Learned estimates of DFT results for known or invented materials (not first-principles results)

We ran ML-r2SCAN+rVV10 on orthorhombic CaMg(O2)2 in Cmcm and found that its gap to the next-higher conduction band is 0.1 eV.

We ran ML-r2SCAN on Ti3Sn12OsO32 in Fmmm and found that its gap to the next-higher conduction band is 0.2 eV.

When rhombohedral B3Cl3H3F3 in R-3c is calculated with ML-r2SCAN+rVV10, the gap to the next-higher conduction band is 0.1 eV.

When triclinic C6H9ClN4O in P-1 is calculated with ML-r2SCAN+rVV10, the gap to the next-higher conduction band is 0.1 eV.

When triclinic Fr6Cs3Rb5Na10H24 in P1 is calculated with ML-r2SCAN+rVV10, the gap to the next-higher conduction band is 0.4 eV.

We ran ML-r2SCAN on rhombohedral K3LiCs4Cl8 in R-3m and found that its gap to the next-higher conduction band is 0.6 eV.

We ran ML-r2SCAN+rVV10 on tetragonal Na3PS4 in P-42_1c and found that its gap to the next-higher conduction band is 1.0 eV.

When Sn17H20Cl2O in P21 is calculated with ML-r2SCAN+rVV10, the gap to the next-higher conduction band is 0.0 eV.